Machine-learning estimates, not calculations

cubic In₂O₃, B–Li complex (B_In–Liᵢ) / estimated HSE06 (remark: shallow levels aren't counted) / transition level ε(+/2+) measured down from the CBM 2.21 eV
wurtzite GaN (space group P63mc), Ag on Ga's site next to Y on Ga's site / estimated HSE06 / pairing energy (E_F at the CBM, positive = bound) 0.09 eV
β-Si₃N₄, Mn–O complex (Mn_Si–Oᵢ) / ML-HSE06 (remark: shallow levels aren't counted) / transition level ε(-/0) measured from the VBM 1.74 eV
cubic Sc2O3 (space group Ia-3), Li on Sc's site next to P on O's site / ML-estimated HSE06 (remark: shallow levels aren't counted) / transition level ε(+/3+) measured from the VBM 2.7 eV
argutite (GeO₂), vacancy–Be complex (v_O–Beᵢ) / ML-predicted HSE06 / pairing energy ((v_O-Beᵢ)²⁺ formed from v_O⁰ + Beᵢ²⁺, positive = bound) 1.06 eV
beta-Ga2O3 (space group C2/m), Lu on Ga's site next to Si on O's site / ML-predicted HSE06 (remark: shallow levels aren't counted) / transition level ε(2-/-) measured from the VBM 3.84 eV
HfO₂ (space group Pca2₁, No. 29), Pd diffusing interstitially, polar orthorhombic, neutral / estimated HSE06 / migration barrier 1.17 eV
ZrO₂ (space group P4₂/nmc, No. 137), N diffusing interstitially, tetragonal, -1 charge state / ML-estimated r²SCAN / migration barrier 1.11 eV